Surrogate-model predictions

Task: estimate the ML-estimated r2SCAN+rVV10 result for the MAX-phase Ti2GaN(10-11)/tetragonal Ti4O5(001) interface.
Answer: interfacial work of separation 2.21 J m⁻²

Task: estimate the ML-estimated r2SCAN+rVV10 result for I-42d CuAlSe2(110) on Fm-3m RbBr(110).
Answer: interfacial work of separation 0.31 J m⁻²

Task: estimate the ML-estimated r2SCAN+rVV10 result for the orthorhombic NiGe(101)/cubic HfW2(110) interface.
Answer: interfacial work of separation 4.38 J m⁻²

Q: What does ML-estimated r2SCAN+rVV10 give for the cubic LuPd(100)/monoclinic La2SiO5(10-1) interface (remark: this method failed a lab check: work of separation)?
A: The interfacial work of separation is 1.28 J m⁻².

Q: What does ML-estimated r2SCAN+rVV10 give for the rhombohedral KLuS2(0001)/trigonal ZrSe2(0001) interface?
A: The interfacial work of separation is 0.45 J m⁻².

Task: estimate the ML-estimated r2SCAN+rVV10 result for the cubic Co2MnSi(111)/tetragonal Nb4O5(201) interface.
Answer: interfacial work of separation 2.8 J m⁻²

Task: estimate the ML-estimated r2SCAN+rVV10 result for the β-Co(111)/cubic K2PdCl6(111) interface (remark: this method failed a lab check: work of separation).
Answer: interfacial work of separation 1.49 J m⁻²

Q: What does ML-estimated r2SCAN+rVV10 give for the tetragonal Si3Ge(112) [diamond structure (110)]/half-Heusler ZrCoBi(110) interface?
A: The interfacial work of separation is 2.36 J m⁻².

Task: estimate the ML-estimated r2SCAN+rVV10 result for the cubic Ti2C(110)/cubic BeSe(110) interface (remark: this method failed a lab check: work of separation).
Answer: interfacial work of separation 1.96 J m⁻²

Task: estimate the ML-estimated r2SCAN+rVV10 result for CoAl(110) on Si-ended La2SiO5(010) (X1 oxyorthosilicate structure) (remark: this method failed a lab check: a work of adhesion's change between two substrates).
Answer: interfacial work of separation 0.9 J m⁻²

Q: What does ML-estimated r2SCAN+rVV10 give for the cubic YPt3(100)/TiO2(100) (P42/mnm) interface (remark: this method failed a lab check: work of separation)?
A: The interfacial work of separation is 1.36 J m⁻².

Task: estimate the ML-estimated r2SCAN+rVV10 result for Pm-3m KZnF3(110) on F-43m AlP(110).
Answer: interfacial work of separation 1.55 J m⁻²

Task: estimate the ML-estimated r2SCAN+rVV10 result for the hexagonal YSi2(10-10)/tetragonal LaOF(001) interface (remark: this method failed a lab check: work of separation).
Answer: interfacial work of separation 1.06 J m⁻²

Q: What does ML-estimated r2SCAN+rVV10 give for Cmmm Nb5B6(010) on Pm-3m TbZn(100)?
A: The interfacial work of separation is 3.74 J m⁻².

Task: estimate the ML-estimated r2SCAN+rVV10 result for the orthorhombic LaRh(010)/cubic MgAg(111) interface.
Answer: interfacial work of separation 1.74 J m⁻²

Task: estimate the ML-estimated r2SCAN+rVV10 result for the cubic LaS(100)/orthorhombic Sr2Ge(001) interface (remark: this method failed a lab check: work of separation).
Answer: interfacial work of separation 0.82 J m⁻²

Task: estimate the ML-estimated r2SCAN+rVV10 result for the β-DyH2(111)/rhombohedral KSmS2(10-11) interface (remark: this method failed a lab check: work of separation).
Answer: interfacial work of separation 0.77 J m⁻²

Q: What does ML-estimated r2SCAN+rVV10 give for the B1 ThSe(100)/matlockite-type BaHCl(101) interface (remark: this method failed a lab check: work of separation)?
A: The interfacial work of separation is 0.99 J m⁻².

Task: estimate the ML-estimated r2SCAN+rVV10 result for the orthorhombic SrZnO2(100)/cubic GaN(111)B interface.
Answer: interfacial work of separation 1.94 J m⁻²

Task: estimate the ML-estimated r2SCAN+rVV10 result for the cubic SrMg(100)/rhombohedral RbLaO2(10-14) interface (remark: this method failed a lab check: work of separation).
Answer: interfacial work of separation 0.71 J m⁻²

Task: estimate the ML-estimated r2SCAN+rVV10 result for P-421c Pd4S(001) on R-3m SnSb2Te4(0001) (remark: this method failed a lab check: work of separation).
Answer: interfacial work of separation 1.87 J m⁻²

Task: estimate the ML-estimated r2SCAN+rVV10 result for the tetragonal CoGa3(001)/trigonal MgCl2(0001) interface (remark: this method failed a lab check: work of separation).
Answer: interfacial work of separation 0.25 J m⁻²

Q: What does ML-estimated r2SCAN+rVV10 give for the β-DyH2(111)/body-centered cubic Nb(110) interface?
A: The interfacial work of separation is 2.28 J m⁻².

Task: estimate the ML-estimated r2SCAN+rVV10 result for the rhombohedral Ni3Se2(10-11)/trigonal Ta2C(10-10) interface.
Answer: interfacial work of separation 3.6 J m⁻²